# Output of a DFT surrogate for materials that may not exist (not first-principles results)

ML-r²SCAN run on crystalline PdW on a-HfO₂ (remark: a learned potential made the glass) finished: unrelaxed work of separation = 2.4 J/m²
ML-r2SCAN+rVV10 run on U₆Te₂S (space group #160) finished: bulk modulus = 89 GPa